Estimated by a model fitted to DFT

At the ML-HSE06 hybrid DFT level, a complex of a potassium interstitial defect and a chlorine interstitial defect in tungstenite (tungsten(IV) sulfide) in P6$_{3}$/mmc, No. 194 shows a binding energy of the complex (($\mathrm{Cl_{i}}$–$\mathrm{K_{i}}$)$^{0}$ from $\mathrm{Cl_{i}}^{-1}$ + $\mathrm{K_{i}}^{+1}$, positive if bound) of 0.71 eV. At the ML-predicted HSE06 hybrid DFT level, As on O's site next to C on O's site in beta-Ga2O3 in C2/m shows a binding energy of the complex (neutral pair from neutral constituents, positive if bound) of 1.71 eV. According to ML-estimated HSE06 hybrid DFT, Ba on Ti's site next to interstitial F in anatase TiO2 in I41/amd has a binding energy of the complex (E$_{F}$ at the CBM, positive if bound) of 0.5 eV. At the ML-estimated HSE06 hybrid DFT level, a complex of an iron interstitial defect and substitutional carbon on the gallium site in GaN (gallium mononitride) shows a binding energy of the complex (($\mathrm{C_{Ga}}$–$\mathrm{Fe_{i}}$)$^{+1}$ from $\mathrm{C_{Ga}}^{+1}$ + $\mathrm{Fe_{i}}^{0}$, positive if bound) of 1.49 eV. At the ML-predicted HSE06 hybrid DFT level, Al on In's site next to Lu on In's site in InGaZnO4 in P2/m (an ordered alloy) shows a binding energy of the complex (($\mathrm{Al_{In}}$–$\mathrm{Lu_{In}}$)$^{+1}$ from $\mathrm{Al_{In}}^{+1}$ + $\mathrm{Lu_{In}}^{0}$, positive if bound) of 0.17 eV. According to ML-HSE06 hybrid DFT, a complex of substitutional scandium on the silicon site and substitutional arsenic on the silicon site in zinc-blende Si$_{0.5}$Ge$_{0.5}$ (ordered alloy phase) has a binding energy of the complex (E$_{F}$ at midgap, positive if bound) of 0.31 eV. According to ML-predicted HSE06 hybrid DFT, Si on In's site next to interstitial Cu in bixbyite In2O3 in Ia-3 has a binding energy of the complex (neutral pair from neutral constituents, positive if bound) of 0.36 eV. According to surrogate HSE06 hybrid DFT, Cd on Ca's site next to interstitial N in CaF2 in Fm-3m has a binding energy of the complex (($\mathrm{Cd_{Ca}}$–$\mathrm{N_{i}}$)$^{+4}$ from $\mathrm{Cd_{Ca}}^{+1}$ + $\mathrm{N_{i}}^{+3}$, positive if bound) of -0.37 eV. According to ML-HSE06 hybrid DFT, a complex of a vacant oxygen site and an oxygen-on-silicon antisite in α-quartz silicon(IV) oxide in P3$_{2}$21, No. 154 has a binding energy of the complex (($\mathrm{O_{Si}}$–$\mathrm{Va_{O}}$)$^{0}$ from $\mathrm{O_{Si}}^{0}$ + $\mathrm{Va_{O}}^{0}$, positive if bound) of 3.38 eV. At the ML-estimated HSE06 hybrid DFT level, Ge on Cd's site next to interstitial Cl in zinc-blende CdTe in F-43m shows a binding energy of the complex (($\mathrm{Ge_{Cd}}$–$\mathrm{Cl_{i}}$)$^{-1}$ from $\mathrm{Ge_{Cd}}^{0}$ + $\mathrm{Cl_{i}}^{-1}$, positive if bound) of 0.35 eV. At the ML-HSE06 hybrid DFT level, a complex of a copper interstitial defect and a copper interstitial defect in baddeleyite-type hafnium dioxide shows a binding energy of the complex (($\mathrm{Cu_{i}}$–$\mathrm{Cu_{i}}$)$^{0}$ from $\mathrm{Cu_{i}}^{-1}$ + $\mathrm{Cu_{i}}^{+1}$, positive if bound) of 1.02 eV. According to ML-estimated HSE06 hybrid DFT, a complex of substitutional niobium on the scandium site and substitutional chlorine on the oxygen site in cubic scandium(III) oxide has a binding energy of the complex (($\mathrm{Cl_{O}}$–$\mathrm{Nb_{Sc}}$)$^{+2}$ from $\mathrm{Cl_{O}}^{+1}$ + $\mathrm{Nb_{Sc}}^{+1}$, positive if bound) of -0.01 eV. At the surrogate HSE06 hybrid DFT level, a complex of a cobalt interstitial defect and a substitutional oxygen impurity in Si (elemental silicon) shows a binding energy of the complex (neutral pair from neutral constituents, positive if bound) of 1.6 eV. According to estimated HSE06 hybrid DFT, interstitial N next to interstitial N in zinc-blende AlAs in F-43m has a binding energy of the complex (neutral pair from neutral constituents, positive if bound) of 2.05 eV. At the ML-HSE06 hybrid DFT level, a complex of substitutional calcium on the tungsten site and substitutional calcium on the tungsten site in 2H-tungsten(IV) selenide shows a binding energy of the complex (neutral pair from neutral constituents, positive if bound) of 2.01 eV. According to estimated HSE06 hybrid DFT, a complex of a chlorine interstitial defect and substitutional barium on the zirconium site in monoclinic zirconium oxide has a binding energy of the complex (($\mathrm{Ba_{Zr}}$–$\mathrm{Cl_{i}}$)$^{+2}$ from $\mathrm{Ba_{Zr}}^{+1}$ + $\mathrm{Cl_{i}}^{+1}$, positive if bound) of 0.78 eV.